Estimates for ideal, clean interfaces

According to ML-estimated r2SCAN+rVV10, cubic Yb(111)/tetragonal ZrO2(101) (remark: this method failed a lab check: work of separation) has an ideal work of separation of 1.52 J/m².
At the ML-estimated r2SCAN+rVV10 level, orthorhombic Cu3Sn(100)/tetragonal Mo5Si3(101) shows an ideal work of separation of 3.06 J/m².
According to ML-estimated r2SCAN+rVV10, hexagonal Ti(0001)/tetragonal In(101) has an ideal work of separation of 2.72 J/m².
At the ML-estimated r2SCAN+rVV10 level, cubic HoTe(100)/trigonal BeF2(10-11) (remark: this method failed a lab check: work of separation) shows an ideal work of separation of 0.8 J/m².
At the ML-estimated r2SCAN+rVV10 level, cubic CdF2(111)/hexagonal MoS2(0001) shows an ideal work of separation of 0.27 J/m².
According to ML-estimated r2SCAN+rVV10, hexagonal LaCu2(10-11)/cubic Cu(111) has an ideal work of separation of 2.62 J/m².
At the ML-estimated r2SCAN+rVV10 level, tetragonal CuBSe2(110)/monoclinic Al2Ge2O7(100) shows an ideal work of separation of 0.51 J/m².
According to ML-estimated r2SCAN+rVV10, cubic Ni(111)/tetragonal GdVO4(100) (remark: this method failed a lab check: work of separation) has an ideal work of separation of 1.15 J/m².
According to ML-estimated r2SCAN+rVV10, tetragonal Ba2ZnN2(001)/cubic MgRh2O4(100) has an ideal work of separation of 3.2 J/m².
At the ML-estimated r2SCAN+rVV10 level, orthorhombic Pd3Te2(010)/cubic Ca(100) shows an ideal work of separation of 2.73 J/m².
At the ML-estimated r2SCAN+rVV10 level, Pmmn Cu3Al(100) on C2/c GdNbO4(22-1) (remark: this method failed a lab check: work of separation) shows an ideal work of separation of 1.21 J/m².
At the ML-estimated r2SCAN+rVV10 level, cubic K2PdCl6(100)/tetragonal OsAl2(001) shows an ideal work of separation of 1.52 J/m².